Surrogate-model predictions

Calculations on C2/m CoGe(001) on R-3m PdCoO2(0001) with estimated r²SCAN+rVV10 yield a work of separation of 4.27 J/m².
With estimated r²SCAN+rVV10, we obtain for a Fm-3m TiC(100)/P63/mmc Ru(0001) stack a work of separation of 3.76 J/m².
Calculations on Pb(001)/orthorhombic perovskite-structured CaZrO3(001) with estimated r²SCAN+rVV10 (remark: this method failed a lab check: a work of adhesion's change between two substrates) yield a work of separation of 0.45 J/m².
Calculations on a P-3m1 Sc2C(0001)/Fm-3m LiF(100) stack with estimated r²SCAN+rVV10 (remark: this method failed a lab check: work of separation) yield a work of separation of 0.59 J/m².
With estimated r²SCAN+rVV10, we obtain for a Pm-3m LaSn3(100)/Fm-3m Xe(110) stack (remark: this method failed a lab check: work of separation) a work of separation of 0.16 J/m².
Calculations on a Fm-3m NbC(100)/Pnma Nb2C(100) stack with estimated r²SCAN+rVV10 yield a work of separation of 3.44 J/m².
With estimated r²SCAN+rVV10, we obtain for a Pnma Ru2Si(100)/Cmcm Pd3Te2(010) stack a work of separation of 3.39 J/m².
With estimated r²SCAN+rVV10, we obtain for P43212 Y2Ge2O7(001) on Pmc21 ScAlN2(010) [wurtzite (10-10)] a work of separation of 1.99 J/m².
Calculations on a P4132 Ta3Al2C(100)/Pnma HfSi(210) stack with estimated r²SCAN+rVV10 yield a work of separation of 3.31 J/m².
Calculations on an I4/mmm Pt2Si(100)/P63/mmc Ru(0001) stack with estimated r²SCAN+rVV10 yield a work of separation of 4.06 J/m².
Calculations on a Pm-3m NdB6(111)/Fm-3m Ag(111) stack with estimated r²SCAN+rVV10 yield a work of separation of 1.59 J/m².
Calculations on a P-3m1 Sc2C(01-11)/P-3m1 TiTe2(0001) stack with estimated r²SCAN+rVV10 yield a work of separation of 1.32 J/m².
With estimated r²SCAN+rVV10, we obtain for P63/mmc Cr2AlC(0001) on P63/mmc Al5C3N(0001) (remark: this method failed a lab check: work of separation) a work of separation of 2.32 J/m².
With estimated r²SCAN+rVV10, we obtain for a Cmcm YSi(111)/P63/mmc RhTe(10-10) stack a work of separation of 1.63 J/m².
With estimated r²SCAN+rVV10, we obtain for W(110)/orthorhombic perovskite-structured NaTaO3(001) (remark: this method failed a lab check: a work of adhesion's change between two substrates) a work of separation of 1.84 J/m².
Calculations on a Pm-3m CsHgF3(100)/R-3m KPrO2(10-14) stack with estimated r²SCAN+rVV10 yield a work of separation of 1.73 J/m².
With estimated r²SCAN+rVV10, we obtain for a C2/m Pt3Si(110)/P-6m2 MoP(0001) stack a work of separation of 5.08 J/m².
With estimated r²SCAN+rVV10, we obtain for a Pm-3m SrHg(111)/P6/mmm ZrB2(10-11) stack a work of separation of 1.81 J/m².
Calculations on a Pm-3m SrHg(111)/R-3m B6O(0001) stack with estimated r²SCAN+rVV10 (remark: this method failed a lab check: work of separation) yield a work of separation of 2.95 J/m².
With estimated r²SCAN+rVV10, we obtain for an Im-3m Mo(110)/Pm-3m TiRu(110) stack a work of separation of 6.05 J/m².
With estimated r²SCAN+rVV10, we obtain for an I4/mcm W2B(001)/I4/mmm TiGa3(001) stack a work of separation of 5.39 J/m².
With estimated r²SCAN+rVV10, we obtain for a Pm-3m TiRu(100)/P3221 CaIr2P2(10-10) stack (remark: this method failed a lab check: work of separation) a work of separation of 3.19 J/m².
Calculations on Pb(111)/rock salt-structured VC(110) with estimated r²SCAN+rVV10 (remark: this method has passed no lab check, and failed one on pairs that react) yield a work of separation of 1.96 J/m².
With estimated r²SCAN+rVV10, we obtain for a P63/mmc Ti2GaC(10-10)/R-3m AgScO2(01-12) stack (remark: this method failed a lab check: work of separation) a work of separation of 1.8 J/m².
Calculations on a Pm-3m TmIn3(111)/P63/mmc Zr2N2S(0001) stack with estimated r²SCAN+rVV10 (remark: this method failed a lab check: work of separation) yield a work of separation of 1.45 J/m².
With estimated r²SCAN+rVV10, we obtain for an Im-3m Na(111)/Pnma YAlO3(110) stack (remark: this method failed a lab check: work of separation) a work of separation of 0.77 J/m².
Calculations on a P21/m HfS3(001)/Fm-3m Cs2PtCl6(110) stack with estimated r²SCAN+rVV10 yield a work of separation of 0.17 J/m².
Calculations on C2/m Ni3Sn4(001) on Pm-3m Fe4N(110) with estimated r²SCAN+rVV10 yield a work of separation of 3.05 J/m².
Calculations on a P42/ncm AuI(001)/Pna21 BiInO3(110) stack with estimated r²SCAN+rVV10 yield a work of separation of 0.32 J/m².
Calculations on Fd-3m SrPd2(100) on Pnma SrHfO3(010) with estimated r²SCAN+rVV10 (remark: this method failed a lab check: work of separation) yield a work of separation of 1.48 J/m².
With estimated r²SCAN+rVV10, we obtain for an I4/mmm Bi2O2Te(103)/F-43m SiGe(110) stack a work of separation of 1.42 J/m².
With estimated r²SCAN+rVV10, we obtain for a Fm-3m CaS(100)/Fm-3m GeTe(110) stack a work of separation of 0.46 J/m².